Estimates from a network trained on simulations for real and hypothetical materials (not simulated directly).

Calculations on Ir in Ru at 800 K with ML-DFT-r2SCAN yield a GB segregation free energy of -0.15 eV.
Calculations on RbCoVCl6 in P21 with ML-r2SCAN+U+rVV10 yield an effective mass of electrons of 19.4 m_e.